Values estimated by a neural network for real and hypothetical materials (not first-principles results).

ML-DFT-r2SCAN run on body-centered tetragonal In, dilute Ir impurity finished: enthalpy of solution from the pure element = 0.75 eV